Surrogate-model predictions

Calculations on the Pt(100) [Fm-3m]/SrNbO3(101) [Pnma] interface with ML-estimated r2SCAN+rVV10 yield an interface separation energy of 3.27 J m⁻².
With ML-estimated r2SCAN+rVV10, we obtain for La(111) on a SnO2(110) (rutile type) substrate (remark: this method failed a lab check: a work of adhesion's change between two substrates) a work of interfacial separation per unit area of 3.16 J m⁻².
With ML-estimated r2SCAN+rVV10, we obtain for Sb(0001) on a RhSi(001) (FeSi type) substrate (remark: this method has passed no lab check, and failed one on pairs that react) a work of interfacial separation per unit area of 1.19 J m⁻².
Calculations on Tl(0001) on an Al-terminated Ti2AlC(0001) (211 MAX type) substrate with ML-estimated r2SCAN+rVV10 (remark: this method has passed no lab check, and failed one on pairs that react) yield a work of interfacial separation per unit area of 1.14 J m⁻².
With ML-estimated r2SCAN+rVV10, we obtain for the Nb(110) [Im-3m]/WSi2(101) [I4/mmm] interface an interface separation energy of 4.33 J m⁻².
Calculations on P6/mmm TiB2(0001) on P6222 TaGe2(10-11) with ML-estimated r2SCAN+rVV10 yield an interface separation energy of 4.31 J m⁻².
Calculations on the WC(10-10) [P-6m2]/Sb(01-15) [R-3m] interface with ML-estimated r2SCAN+rVV10 yield an interface separation energy of 1.59 J m⁻².
Calculations on Pd(001) on a TiO2(101) (rutile structure) substrate with ML-estimated r2SCAN+rVV10 (remark: this method failed a lab check: a work of adhesion's change between two substrates) yield a work of interfacial separation per unit area of 1.31 J m⁻².